Ca2NiIr3F18 (R-3, no. 148), (10-11)-oriented surface, from the bulk band edges / ML-hybrid DFT (HSE06) / ionization potential 8.2 eV